Values estimated by a neural network for materials that may not exist (not simulated directly):

Q: What does ML-r2SCAN+rVV10 give for Ir9H6S2 [P-1]?
A: The transverse wave speed cT is 2.06 km s⁻¹.

Q: What does ML-DFT-r2SCAN give for Mg3PdAl3 [C2/m]?
A: The transverse wave speed cT is 3.04 km s⁻¹.

Task: estimate the ML-DFT-r2SCAN result for ThAg4Al8 [I4/mmm].
Answer: transverse wave speed cT 2.71 km s⁻¹

Q: What does ML-DFT-r2SCAN give for InRh2 [Immm]?
A: The transverse wave speed cT is 2.53 km s⁻¹.

Task: estimate the ML-DFT-r2SCAN result for Sr2NaZn2P3 [P2_1/m].
Answer: transverse wave speed cT 3.00 km s⁻¹

Task: estimate the ML-DFT-r2SCAN result for YNiIrIn [Pmma].
Answer: transverse wave speed cT 2.11 km s⁻¹

Q: What does ML-r2SCAN+rVV10 give for Hf3GaGe4Te [I-4m2]?
A: The transverse wave speed cT is 2.77 km s⁻¹.

Q: What does ML-r2SCAN+rVV10 give for AgCN4H4 [Cc]?
A: The transverse wave speed cT is 1.79 km s⁻¹.